Estimates, from a fitted model

ML-estimated melting point [K]
InCu5: 1182
Ba10Ti16B6O51: 1700
BaBrCl: 1115
ZnI2O8: 660
Mn15Ge2Ir5: 1640
Cs1.65Rb0.35: 307
Mo0.05W0.95O2: 2080
Dy5Tl2Cd3: 1350
Cr1.12Au3.88: 1309
Cr2.76Pt1.24: 1874
FeSmSi: 1710
Sn9Ru8Tb26: 1470
TiGa: 1736
Cs2SeBr6: 899
TmBr3: 1174
Hf3Ta20Si3C18: 3095
PbRb4S3 (#130): 971
SnIn6S11: 1229
Bi2Hf4Tb4Ba2O19: 2114
Tb5Sc (#191): 1480
InLi3O9TbY3: 1877
Zn2CsBr3: 644
TiIn2Br8: 514
Ti1.5Mn1.5: 1671
ReLi3S5: 932
InY4NaGeTe6: 1468